Compound & Method & Interface energy per unit area [J/m2] \\
\hline
RhPb/Ge(001) Schottky contact & ML-r²SCAN & 0.22 \\
TiPdGe/c-BN(001) Schottky contact & ML-r²SCAN & 3.28 \\
La$_5$Si$_3$/AlN(000$\bar{1}$) Schottky contact & ML-r²SCAN & 1.44 \\
LaSe on 3C-SiC(110) & ML-r²SCAN & 2.26 \\
Nb3In on ZnO(000-1) & ML-r²SCAN & -1.62 \\
Nb/SiGe(110) Schottky contact & ML-r²SCAN & 0.08 \\
Pt5Ga3 on AlGaSb2(001) & ML-r²SCAN & -0.04 \\
TaGe$_2$/α-Ga$_2$O$_3$(0001) Schottky contact & ML-r²SCAN & 1.03 \\
LaZn$_5$/Ga$_2$AsP(110) Schottky contact & ML-r²SCAN & 0.29 \\
Lu$_3$Si$_5$/AlAs(110) Schottky contact & ML-r²SCAN & 0.21 \\
MoB on 4H-SiC(0001) & ML-r²SCAN & 2.42 \\
ScIn$_3$/AlP(110) Schottky contact & ML-r²SCAN & 0.61 \\
HfSi2 on O-terminated diamond(001) & ML-r²SCAN & -4.25 \\
NbC/InGaAs$_2$(110) Schottky contact & ML-r²SCAN & 0.84 \\
V$_2$B$_3$/Cd$_2$SeTe(001) Schottky contact & ML-r²SCAN & 1.91 \\
TiAl$_2$/AlAs(001) Schottky contact & ML-r²SCAN & 1.06 \\